Machine-learning estimates for known or invented materials (not simulated directly):

ML-DFT (r2SCAN) run on Ta3Ba on amorphous Al2O3 (remark: a learned potential made the glass) finished: work of separation W_sep without relaxation = 1.88 J/m^2
ML-DFT (r2SCAN) run on a-Al₂O₃ with a crystalline Ru₃Ti overlayer, with 4.5 interfacial O atoms per nm² (remark: a learned potential made the glass) finished: work of separation W_sep without relaxation = 2.49 J/m^2
ML-DFT (r2SCAN) run on PdTl on amorphous HfO2 (remark: a learned potential made the glass) finished: work of separation W_sep without relaxation = 0.30 J/m^2
ML-DFT (r2SCAN) run on Os3Au on amorphous ZrO2 with 2 O/nm² between them (remark: a learned potential made the glass) finished: work of separation W_sep without relaxation = 2.01 J/m^2
ML-DFT (r2SCAN) run on a-HfO₂ with a W₃Nb overlayer, with 7 interfacial O atoms per nm² (remark: a learned potential made the glass) finished: work of separation W_sep without relaxation = 3.13 J/m^2
ML-DFT (r2SCAN) run on a-Al₂O₃ with an Ag₃Ti overlayer (remark: a learned potential made the glass) finished: work of separation W_sep without relaxation = 1.10 J/m^2
ML-DFT (r2SCAN) run on a-SiO₂ with a NbV overlayer (remark: a learned potential made the glass) finished: work of separation W_sep without relaxation = 2.38 J/m^2
ML-DFT (r2SCAN) run on a-HfO₂ with a Ba₃Sn overlayer (remark: a learned potential made the glass) finished: work of separation W_sep without relaxation = 2.34 J/m^2
ML-DFT (r2SCAN) run on a-HfO₂ with a Pb₃Mo overlayer (remark: a learned potential made the glass) finished: work of separation W_sep without relaxation = 0.31 J/m^2
ML-DFT (r2SCAN) run on a-HfSiO₄ with a W₃Pb overlayer (remark: a learned potential made the glass) finished: work of separation W_sep without relaxation = 0.31 J/m^2
ML-DFT (r2SCAN) run on Co3Si on amorphous HfO2 (remark: a learned potential made the glass) finished: work of separation W_sep without relaxation = 1.80 J/m^2
ML-DFT (r2SCAN) run on a-HfO₂ with a largely disordered Hf₃Ca overlayer (remark: a learned potential made the glass) finished: work of separation W_sep without relaxation = 4.07 J/m^2
ML-DFT (r2SCAN) run on a-Al₂O₃ with a largely disordered Ba₃Al overlayer, with 2 interfacial O atoms per nm² (remark: a learned potential made the glass) finished: work of separation W_sep without relaxation = 2.66 J/m^2
ML-DFT (r2SCAN) run on GaY on amorphous Al2O3 (remark: a learned potential made the glass) finished: work of separation W_sep without relaxation = 2.74 J/m^2
ML-DFT (r2SCAN) run on Au3Be on amorphous ZrO2 (remark: a learned potential made the glass) finished: work of separation W_sep without relaxation = 1.81 J/m^2
ML-DFT (r2SCAN) run on a-ZrO₂ with a NiHf overlayer (remark: a learned potential made the glass) finished: work of separation W_sep without relaxation = 3.78 J/m^2